Estimates, from a fitted model

ML-estimated work function φ [electron-volts]
Sr2ZnNAs, 2.94
Pb2Cu2AlF12 (lead copper aluminum fluoride), 6.31
PrSi6 (praseodymium silicide), 4.19
CuBi(AsSe3)2, 5.30
La0.9Sr0.1MnO3 (lanthanum strontium manganese oxide), 4.38
Sn0.9235Ge0.0589Te, 4.73
Si6Pd, 4.69
Sn0.01P0.99 (tin phosphide), 4.44
Ge0.1Sn0.9Se, 4.82
Si3.2Sn0.8P2.65, 5.02
CeSi6 (cerium silicide), 4.22
La0.57Sr0.43B6, 2.61
Pr3GaO6 (praseodymium gallium oxide), 4.21
GeP2S6, 5.30
SmRuO3 (samarium ruthenium oxide), 4.45
Mg2BrN, 4.01
Zn0.8Ni0.2Bi2O4 (zinc nickel bismuth oxide), 5.22
ZnCuSeF, 5.46
ZrSe1.98Te0.02, 5.28
AsHfTe, 4.87
P3W2, 5.03
La0.58Ca0.42B6, 2.73
Bi2Ge2S5, 5.49
Cs3Mn4Ir12O30 (cesium manganese iridium oxide), 4.60